TiMn3Al2Ge2 (P-4m2)
functional: ML-r2SCAN meta-GGA
plasma energy ħω_p (r2SCAN): 2.68 eV

β-Ga₂O₃(100)–LaPt₅ interface
functional: ML-r2SCAN with HSE06 band edges
remark: this method failed a lab check
Φ_Bn: 0.53 eV

PbTi₀.₂₅Hf₀.₇₅O₃/Ag₀.₅K₀.₅NbO₃ interface, (001) orientation, at the in-plane lattice constant of LaAl₀.₂₅In₀.₇₅O₃
functional: an ML model of a dielectric-dependent hybrid + spin-orbit coupling
remark: this method failed a lab check
valence band step from the second layer to the first layer: 0.45 eV

ZnSe0.9375Te0.0625/AlP0.375Sb0.625 on GaAs(001)
functional: ML-HSE06 + spin-orbit coupling
remark: this method failed a lab check
conduction band step from the first layer to the second layer: -0.03 eV